Surrogate-model predictions

Crystal & Functional & Remark & Work of separation per unit area [J/m2] \\
\hline
tetragonal CdSnAs2(100)/tetragonal Cu2CdSiTe4(001) junction & ML-estimated r2SCAN+rVV10 & - & 0.55 \\
tetragonal ZrSiSe(001)/K2NiF4-type Ba2ZrS4(001) junction & ML-estimated r2SCAN+rVV10 & this method failed a lab check: work of separation & 0.41 \\
sulvanite-type Cu3TaTe4(110)/cubic Rb2O(110) junction & ML-estimated r2SCAN+rVV10 & - & 0.76 \\
tetragonal AgGaSe2(110)/cubic YN(100) junction & ML-estimated r2SCAN+rVV10 & - & 0.68 \\
rhombohedral Ti5Al2C3(0001)/tetragonal Hf2Ge(112) junction & ML-estimated r2SCAN+rVV10 & - & 3.68 \\
trigonal Sb2Te(0001)/cubic CdF2(110) junction & ML-estimated r2SCAN+rVV10 & this method failed a lab check: work of separation & 0.46 \\
hexagonal Al5C3N(0001)/cubic Rb2PtCl6(111) junction & ML-estimated r2SCAN+rVV10 & - & 0.52 \\
Cmcm Pd3S(001) on P-6m2 MoP(10-10) & ML-estimated r2SCAN+rVV10 & - & 2.47 \\
Fm-3m Ni(100) on P-6m2 WC(11-20) & ML-estimated r2SCAN+rVV10 & - & 4.78 \\
tetragonal Mo2B(101)/monoclinic TaSb2(10-1) junction & ML-estimated r2SCAN+rVV10 & - & 2.7 \\
cubic NdSe(100)/monoclinic NdS2(100) junction & ML-estimated r2SCAN+rVV10 & this method failed a lab check: work of separation & 1.51 \\
tetragonal Hf2Ge(101)/cubic RuAl(100) junction & ML-estimated r2SCAN+rVV10 & - & 5.24 \\